Every entry in this file is a machine-learned estimate of what the listed functional would return, not a calculated or measured result. Some random noise has been added.

The entry for one Cu atom in an interstitial position at the interface that Si(110) forms with Pd (remark: an idealized interface) records the surrogate r²SCAN interface segregation energy as -1.3 eV.
Q: What is the surrogate r²SCAN+rVV10 relaxed film-substrate work of separation for a layer of Ag(111) on a substrate of α-MoB-structured MoB(112) with 6.9 N atoms per square nanometre sandwiched between them (remark: this method has passed no lab check, and failed one on pairs that react)? A: 1.3 J m-2.
The surrogate r²SCAN data give the work of separation (relaxed, with the impurity staying on whichever surface gives the lower energy) for a layer of Ga(010) on a substrate of Sr-terminated cubic perovskite-structured SrVO3(001) with a sheet density of 6.9e14 C atoms per cm² sandwiched between them (remark: not checked against measurements) as 0.51 J m-2.
For chlorine on the arsenic site next to an interstitial vanadium atom in cubic boron arsenide, surrogate HSE gives the binding energy for neutral defects (positive = bound) as 1.8 eV.
Within the surrogate r²SCAN approximation, the relaxed work of adhesion for Ga(010) in contact with rutile-structured MgF2(100) across an interface containing F at 13.4 atoms per nm² (remark: not checked against measurements) takes the value 0.29 J m-2.
